Estimates, from a fitted model

For each compound: ML-estimated band gap E_g [eV]; ML-estimated melting point [K]; ML-estimated formation enthalpy [eV/at.]
TbHBr₂ | 4.6, 1000, -1.8
Na₂Ga₂SiS₆ | 3.6, 1000, -1.1
MnAg9Sb9S19 | 1.6, 800, -0.28
Ba2ScInSe5 | 2.2, 1500, -1.8
BaB₄S₇ | 3.6, 1200, -0.9
Fe₀.₁₇ZrSe₁.₉₈O₀.₀₂ | 0.43, 1600, -1.4
CsMgSc₂SbSe₆ | 1.5, 1400, -1.4
Ag₃SnClO₄ | 2.0, 940, -0.79
AgSrSbS₄ | 2.0, 970, -0.8
Rb₂PtSe₂ | 1.6, 1100, -1.0
Zn(SbSe2)2 | 1.1, 850, -0.40
Ba₃Sb₂Se₇ | 1.4, 1200, -1.3
P2₁/m K₃Y₀.₉₉Gd₀.₀₁As₂O₈ | 5.4, 1500, -2.4
Cd₂NH | 1.3, 730, 0.14
Ia-3 Sr3P2 | 1.3, 1800, -1.2
P-1 FeRbI₄O₁₂ | 2.4, 770, -0.73
Ba₃CsEr₃P₄S₁₈ | 3.2, 1300, -1.5
Zn2Ru3O8 | 0.72, 1500, -1.3
Cs₂Ti₀.₄₇Sn₀.₅₃I₆ | 1.0, 740, -1.2
C2 CaAgAuGeSe₄ | 1.5, 1000, -0.68
EuZnSnS₄ | 2.2, 1300, -1.2
Sn2S0.97Te0.03Se | 0.9, 1000, -0.48
Si₀.₈Sn₀.₂ | 0.79, 1200, 0.02
CaS₀.₈Se₀.₂O₄ | 6.5, 1300, -2.4
Y₂SrMnO₆ | 2.1, 2200, -3.2
BaK₂Se₆Si₂ | 3.0, 1000, -1.3
Li₂Cd₃O₄ | 2.7, 1400, -1.5
Cd₀.₉₉Cu₀.₀₁S | 2.4, 1700, -0.77
R-3m Cs₄Tb₂CdBr₁₂ | 4.6, 1000, -2.1
Ge₀.₀₂Te₁.₉₈Ru | 0.36, 1600, -0.41
Ba₂Na₀.₃MgH₅.₇O₆ | 5.6, 920, -2.0
Ba₀.₉₂Ca₀.₀₈P₂ | 1.2, 1400, -1.0